# ML estimates (not calculations)

ML-HSE06 with spin–orbit coupling predicts that the junction between In0.6875Ga0.3125As and Al0.6875Ga0.3125As0.125Sb0.875, pseudomorphic on InP(001) (remark: this method failed a lab check) has a valence band offset ΔE_v (positive if lower in Al0.6875Ga0.3125As0.125Sb0.875) of -0.4 eV. ML-r2SCAN with HSE06's shift gives amorphous Bi57Al30Pb13 oxide (remark: a learned potential made the glass; this method failed a lab check) an estimated optical band gap E_g from the Tauc plot of 3.3 eV. ML-r2SCAN gives MgTc3N6 in P63/mcm an incompressibility of 186 GPa. ML-r2SCAN gives the interface between Zn and a-Al2O3, with 2 O/nm² at the interface (remark: a learned potential made the glass) an unrelaxed W_ad of 1.8 J m-2. ML-r2SCAN with HSE06's shift predicts that amorphous In–Te–S (35 at.% In, 46 at.% Te and 19 at.% S) (remark: a learned potential made the glass; this method failed a lab check) has an estimated optical band gap E_g from the Tauc plot of 1.0 eV. ML-r2SCAN+rVV10 gives an orthorhombic YbAl2Se4(131) slab in #66 a surface formation energy of 0.6 J m-2. ML-r2SCAN+rVV10 gives amorphous SiBN (atomic ratio Si:B:N = 30:54:16, 2.037 g/cm3) (remark: a learned potential made the glass) an E-modulus of 135 GPa. ML-r2SCAN with HSE06's shift predicts that amorphous SiSrLuOx (Si:Sr:Lu = 52:37:11) (remark: a learned potential made the glass; this method failed a lab check) has an estimated optical band gap E_g from the Tauc plot of 6.0 eV. ML-r2SCAN predicts that the (010) surface of CuSiAsS in Pmn21 has an E_vac − E_VBM of 4.6 eV. ML-r2SCAN gives an orthorhombic Y6Hf3Ga3W9C(011) slab in #63 a surface formation energy of 2.0 J m-2. ML-r2SCAN gives orthorhombic Co6AgAl5 in #65 an estimated band gap of 0.0 eV. ML-HSE06 predicts that monoclinic Cr2O4F in #15 has an estimated band gap of 2.7 eV. ML-r2SCAN gives the (131) surface of FrLi3Cl4 in Cmcm a surface formation energy of 0.2 J m-2. an ML model of a learned potential gives amorphous Ga–Sb–Te–Se (11 at.% Ga, 9 at.% Sb, 33 at.% Te and 47 at.% Se) a ρ_mass of 5.1 g/cm3. ML-r2SCAN+rVV10 predicts that a neutral S vacancy in Dy2CdS4 in Fd-3m (S-rich) has an E_form of 3.8 eV. ML-HSE06 gives cubic AgCl in #225 an optical permittivity ε_opt of 4.1. ML-r2SCAN+D3 predicts that amorphous Ge–Si–S (7 at.% Ge, 25 at.% Si and 68 at.% S) (remark: a learned potential made the glass) has a formation energy E_f of -0.5 eV atom⁻¹. ML-r2SCAN+rVV10 predicts that the NiAl(110)/1L-GaSe contact has a work per unit area to rigidly separate the interface of 0.3 J m-2. ML-r2SCAN+rVV10 gives amorphous NbLaBaOx (Nb:La:Ba = 55:37:8) (remark: a learned potential made the glass) an E-modulus of 70 GPa. ML-r2SCAN gives rhombohedral ScZrCa2 in #166 an electrical resistivity at 300 K of 83 μΩ·cm. ML-r2SCAN predicts that a cubic Al32SbN31(110) slab in #215 has a r²SCAN adsorption energy of NH3 of -1.6 eV. ML-r2SCAN+rVV10 predicts that the Sn(101)/1L-ZrNCl contact has a work per unit area to rigidly separate the interface of 0.3 J m-2. ML-r2SCAN predicts that an orthorhombic Mg2SiO4(010) slab in #62 has a surface formation energy of 1.5 J m-2. ML-r2SCAN and r2SCAN+rVV10 gives rhombohedral Cu3Al4SbSe6 in #146 an optical permittivity ε_opt of 7.7. ML-r2SCAN gives La2PdPt4Ge3 in P-4m2 a formation enthalpy of -0.9 eV atom⁻¹. ML-r2SCAN+rVV10 predicts that Ca8CdHg3Te12 in P1 has an incompressibility of 34 GPa. ML-DD-r2SCANH with spin-orbit coupling gives monoclinic Sr2CaUN4 in #10 an estimated band gap of 2.3 eV. ML-HSE06 gives a rhombohedral ZnInAlS4(11-20) slab in #160 (from the bulk band edges) an E_vac − E_VBM of 6.6 eV. ML-r2SCAN+rVV10 with HSE06 band edges gives the Rh(111)/1L-SnO contact (remark: this method failed a lab check) an E_c − E_F at the interface of 1.8 eV. ML-r2SCAN predicts that amorphous silicon titanium oxide (Si0.82Ti0.18O2) (remark: a learned potential made the glass) has a formation energy E_f of -2.9 eV atom⁻¹. ML-r2SCAN gives orthorhombic HoAu2Ge in #63 a plasma frequency ω_p of 4.0 eV. ML-r2SCAN+rVV10 gives amorphous SnAlGaZnOx (Sn:Al:Ga:Zn = 76:14:7:3) (remark: a learned potential made the glass) a mass density ρ_m of 6.2 g/cm3.